Surrogate-model predictions

ML-predicted HSE06 predicts that Se on O's site next to a vacancy of O in ceria (CeO2) (Fm-3m) (remark: shallow levels aren't counted) has a transition level above valence band (+2/0) of 3.05 eV.
ML-predicted HSE06 predicts that niobium on the tungsten site paired with niobium replacing a tungsten atom in 2H-WSe2 has a binding energy (positive if they attract) (Nb_W(-1) + Nb_W(-1) → Nb_W–Nb_W(-2)) of -0.55 eV.
estimated r2SCAN predicts that the interstitial I atom carrying total charge +1 in bixbyite Y2O3 has a kinetic barrier to long-range diffusion of 1.37 eV.
ML-estimated HSE06 predicts that Bi substituting for Ge paired with a C atom at an interstitial site in diamond-cubic Ge (Fd-3m) has a complex binding energy for total charge 0 of 0.61 eV.
surrogate HSE06 predicts that the P-on-O substitution paired with the Si-on-Hf substitution at nearest-neighbour distance in monoclinic HfO2 (P21/c) (remark: shallow levels aren't counted) has a transition level above valence band (-1/-3) of 5.56 eV.
estimated HSE06 gives B occupying one Ge site and K at an interstitial site side by side in rutile GeO2 a binding energy for E_F pinned at the valence band's top of 0.64 eV.
ML-estimated HSE06 gives As substituting for O paired with an interstitial Na atom at nearest-neighbour distance in bixbyite In2O3 (remark: shallow levels aren't counted) a +6/+4 charge-state transition energy above the VBM of 0.9 eV.
ML-predicted r2SCAN predicts that migration of interstitial Ru in ZnS (F-43m) (zinc-blende, charge +1) has a migration barrier of 0.81 eV.
ML-HSE06 predicts that the Sc_Zr-C_i complex in baddeleyite (ZrO2) (remark: shallow levels aren't counted) has a ε(+3/0) measured down from the conduction band edge of 2.14 eV.
ML-estimated r2SCAN gives N atom at an interstitial site, q = -3 in AlAs (zinc-blende) a hopping barrier for long-range diffusion of 1.56 eV.
ML-predicted HSE06 gives interstitial Pt atoms [+2] in MoS2 (bulk 2H) an activation energy for migration of 1.28 eV.
ML-HSE06 predicts that one H atom in an interstitial position and substitutional Nb on the Si site side by side in orthorhombic Si2N2O (remark: shallow levels aren't counted) has a position of the -1/-2 level above the VBM of 5.47 eV.